Surrogate-model predictions

Compound & Space group & System & Functional & Remark & Result \\
\hline
alpha-quartz SiO2 & P3221 & 1NN complex of the Lu-on-Si substitution with substitutional Sn on the Si site & surrogate HSE06 & shallow levels aren't counted & energy of the +1/0 transition above the valence band top 0.92 eV \\
alpha-Al2O3 & R-3c & nearest-neighbor pair of a Li atom at an interstitial site and B at an Al site & ML-predicted HSE06 & shallow levels aren't counted & ε(-1/-3) above the valence band maximum 8.05 eV \\
monoclinic ZrO2 & P21/c & copper interstitial beside a chlorine atom occupying an oxygen site & ML-HSE06 & shallow levels aren't counted & 0/-1 ionization level above the VBM 4.91 eV \\
alpha-GaN & - & O on N's site next to interstitial O & estimated HSE06 & shallow levels aren't counted & ε(+1/-1) − E_V 1.71 eV \\
4H-SiC & - & extra, interstitial N atom beside B on the Si site & estimated HSE06 & shallow levels aren't counted & ε(0/-1) referenced to the valence band edge 2.06 eV \\
Hf0.5Zr0.5O2 in hafnia's polar orthorhombic form, with Hf and Zr in alternate (001) planes & - & interstitial N beside substitutional Al on the Zr sublattice & ML-estimated HSE06 & shallow levels aren't counted & transition level for 0/-1 relative to the VBM 2.96 eV \\
wurtzite AlN & P63mc & Be on Al's site next to Ni on Al's site & ML-predicted HSE06 & shallow levels aren't counted & +1/0 level relative to the VBM 0.3 eV \\
bixbyite In2O3 & Ia-3 & nearest-neighbour configuration of Se at a site normally held by O and Ba at a site normally held by In & surrogate HSE06 & shallow levels aren't counted & transition level for +1/-1 relative to the VBM 1.92 eV \\
monoclinic HfO2 & P21/c & complex of tellurium substituting for oxygen and a cobalt interstitial & estimated HSE06 & shallow levels aren't counted & ε(+1/0) − E_V 4.06 eV \\